1. La₂Ta₂O₇F₂ [C2/m]: ML-r²SCAN incompressibility 144 GPa
2. fcc platinum, dilute solid solution of niobium: ML-r²SCAN enthalpy of solution from the pure element -3.5 eV
3. gold(111)/lanthanum gallate (010) interface: ML-r2SCAN+rVV10 with HSE06 band edges electron injection barrier 3.4 eV
4. Cs₁₀LuAs₁₄O₃SI₂ [P1]: ML-DD-r2SCANH with spin-orbit coupling predicted bandgap 2.4 eV
5. Si₂Hg₃Te₈I₃O₃₄ [C2/m]: ML-HSE predicted bandgap 0.0 eV
6. ZnSnAsP [I212121]: ML-GW (G0W0@r2SCAN) predicted bandgap 1.2 eV
7. K₂Ca₃Br₈ [C2/m]: ML-r2SCAN and r2SCAN+rVV10 static k value 5.1
8. AgMg(110)/Ta-terminated tungsten carbide-type tantalum nitride (101̄2) interface: ML-r2SCAN+rVV10 (remark: this method failed a lab check) reversible work per unit area to separate the interface into two free surfaces 2.7 J m-2